## Ba4Nb4O11 in P4/mmm
ML-r²SCAN results
mean sound speed: 4.10 km/s

## Cr2Cu3O8 in P-1
ML-r2SCAN+U results
mean sound speed: 3.09 km/s